Estimates, from a fitted model

For each compound: ML-estimated lattice thermal conductivity κ_L [W/mK]; ML-estimated ΔH_f [eV atom⁻¹]; ML-estimated heat conductivity [W/(m K)]; ML-estimated bulk modulus B [GPa]; ML-estimated atomic volume [Å³]
Al$_{3}$Sc$_{0.1}$Hf$_{0.9}$ = 7.9 -0.40 38 110 17.15